crystal	symmetry	functional	plasma frequency ω_p [eV]
Ba2CrCu4RuRh7Au	P63mc	ML-r2SCAN	2.69
MgNi4Ge6	P2/m	ML-r2SCAN	4.37
Al4Ga3AgAu3	I4/mmm, no. 139	ML-r2SCAN	6.42
CrRh3Ir2	P2_1/m, no. 11	ML-r2SCAN	4.55